Estimates for ideal, clean interfaces

Formula  Theory  Remark  Work of separation [J/m^2]
hexagonal Co(0001)/BaAgSb(10-12)  estimated r2SCAN+rVV10  this method failed a lab check: work of separation  1.74
Co2Si(101)/BaZnOS(110)  estimated r2SCAN+rVV10  this method failed a lab check: work of separation  1.95
Ta2AlC(0001)/SrMg(100)  estimated r2SCAN+rVV10  -  2.64
WSi2(101)/MoB2(10-14)  estimated r2SCAN+rVV10  -  3.27
Bi3Se4(0001)/BaAgP(0001)  estimated r2SCAN+rVV10  this method failed a lab check: work of separation  0.69
ScSe(100)/KZnF3(100)  estimated r2SCAN+rVV10  this method failed a lab check: work of separation  1
TbN(100)/MnTe(0001)  estimated r2SCAN+rVV10  -  0.47
TaAs(101)/Ti2AlN(0001)  estimated r2SCAN+rVV10  -  4.11